Learned estimates of DFT results for real and hypothetical materials

With ML-r2SCAN on a learned potential's paths, we obtain for O vacancy migration in Sm2GeO5 (C2/c) (ion charge: -2, path: the easiest) a migration energy ΔEm of 0.60 eV.
Calculations on Cu vacancy migration in CaYCuSiS3O2 (P-1) (ion charge: 1, path: the easiest) with ML-HSE06 on a learned potential's paths yield a migration energy ΔEm of 0.61 eV.
With ML-HSE06 on a learned potential's paths, we obtain for Te vacancy migration in ordered ZnTe0.75Se0.25 (P-43m) (ion charge: 3, path: the easiest) a migration energy ΔEm of 1.63 eV.
Calculations on interstitial Cu diffusion in K2Ta2TiMnCu2O11 (P-1) (ion charge: 2, path: the easiest) with ML-r2SCAN+U on a learned potential's paths yield a migration energy ΔEm of 0.70 eV.
With ML-r2SCAN on a learned potential's paths, we obtain for Ra migration by the vacancy mechanism in Ra4Nb2O9 (P63/m) (charge: 2, path: the easiest) a migration energy ΔEm of 1.07 eV.
With ML-r2SCAN on a learned potential's paths, we obtain for interstitial Ni diffusion in NiCu (P4/mmm) (path: the easiest) a migration energy ΔEm of 0.26 eV.
Calculations on O vacancy migration in NaTaO3 (Pm-3m) (ion charge: -2, path: the easiest) with ML-r2SCAN on a learned potential's paths yield a migration energy ΔEm of 0.67 eV.
With ML-HSE06 on a learned potential's paths, we obtain for interstitial Zn diffusion in ordered Cd0.5Zn0.5Sb (Pca21) (ion charge: 3, path: the easiest) a migration energy ΔEm of 0.46 eV.
Calculations on interstitial Zn diffusion in Mn2ZnHgTe3S6 (P-3) (ion charge: 1, path: the easiest) with ML-r2SCAN+rVV10 on a learned potential's paths yield a migration energy ΔEm of 0.65 eV.
Calculations on S vacancy migration in ZnMn4S8 (F-43m) (path: the easiest) with ML-r2SCAN on a learned potential's paths yield a migration energy ΔEm of 1.01 eV.
Calculations on La vacancy migration in LaAu3Si (I4mm) (path: the easiest) with ML-r2SCAN on a learned potential's paths yield a migration energy ΔEm of 2.66 eV.
With ML-HSE06 on a learned potential's paths, we obtain for O migration by the vacancy mechanism in BiOI (P4/nmm) (charge: -2, path: the easiest) a migration energy ΔEm of 0.64 eV.
With ML-HSE06 on a learned potential's paths, we obtain for Ba vacancy migration in Ba2GeSe4 (Pmma) (ion charge: 2, path: the easiest) a migration energy ΔEm of 0.76 eV.
With ML-r2SCAN on a learned potential's paths, we obtain for interstitial B diffusion in Ga2B3 (Cmmm) (path: the easiest) a migration energy ΔEm of 0.76 eV.
With ML-HSE06 on a learned potential's paths, we obtain for Cu vacancy migration in Cu3(NO3)2(N3) (Pm) (ion charge: 1, path: the easiest) a migration energy ΔEm of 0.69 eV.
Calculations on Se vacancy migration in ScSe (Fm-3m) (path: the easiest) with ML-r2SCAN on a learned potential's paths yield a migration energy ΔEm of 1.48 eV.
With ML-HSE06 on a learned potential's paths, we obtain for B vacancy migration in RbLaInB2BrO6 (P2) (ion charge: 2, path: the easiest) a migration energy ΔEm of 1.60 eV.
Calculations on Mg vacancy migration in YMg3AsP2 (C2/m) (ion charge: 3, path: the easiest) with ML-HSE06 on a learned potential's paths yield a migration energy ΔEm of 0.79 eV.
Calculations on O vacancy migration in SrHgO2 (Cmcm) (ion charge: -2, path: the easiest) with ML-r2SCAN on a learned potential's paths yield a migration energy ΔEm of 0.83 eV.
Calculations on S migration by the vacancy mechanism in GeS2 (P-3m1) (charge: -2, path: the easiest) with ML-r2SCAN+rVV10 on a learned potential's paths yield a migration energy ΔEm of 1.08 eV.
Calculations on interstitial Sr diffusion in Sr3La(ZrN2)2F5 (Cm) (ion charge: 2, path: the easiest) with ML-HSE06 on a learned potential's paths yield a migration energy ΔEm of 0.76 eV.
Calculations on N vacancy migration in Sr3HgN (Pm-3m) (path: the easiest) with ML-r2SCAN on a learned potential's paths yield a migration energy ΔEm of 1.91 eV.
Calculations on F vacancy migration in Cs2NaMnF6 (I4/mmm) (ion charge: -1, path: the easiest) with ML-HSE06 on a learned potential's paths yield a migration energy ΔEm of 0.37 eV.
Calculations on O vacancy migration in SrNbSbO6 (Pbam) (ion charge: -2, path: the easiest) with ML-r2SCAN on a learned potential's paths yield a migration energy ΔEm of 0.84 eV.
With ML-HSE06 on a learned potential's paths, we obtain for interstitial Al diffusion in Al2Te3 (Fddd) (ion charge: 3, path: the easiest) a migration energy ΔEm of 0.93 eV.
With ML-r2SCAN+rVV10 on a learned potential's paths, we obtain for O vacancy migration in Bi2O3 (R-3m) (ion charge: -2, path: the easiest) a migration energy ΔEm of 0.60 eV.
Calculations on Te vacancy migration in Y2Te3 (Ia-3) (ion charge: -2, path: the easiest) with ML-HSE06 on a learned potential's paths yield a migration energy ΔEm of 1.32 eV.
With ML-r2SCAN on a learned potential's paths, we obtain for Ba migration by the interstitial mechanism in BaZrSi3O9 (P-1) (charge: 2, path: the easiest) a migration energy ΔEm of 2.69 eV.
With ML-r2SCAN on a learned potential's paths, we obtain for Zn vacancy migration in Li2Ta9MnZn6C3 (P1) (path: the easiest) a migration energy ΔEm of 0.96 eV.
Calculations on Ru vacancy migration in RuAs (P213) (path: the easiest) with ML-HSE06 on a learned potential's paths yield a migration energy ΔEm of 2.77 eV.
Calculations on O vacancy migration in Y8Np6CuAgO24 (C2/m) (path: the easiest) with ML-r2SCAN on a learned potential's paths yield a migration energy ΔEm of 0.90 eV.
With ML-r2SCAN on a learned potential's paths, we obtain for O vacancy migration in CaNb2O6 (Pbam) (ion charge: -2, path: the easiest) a migration energy ΔEm of 0.60 eV.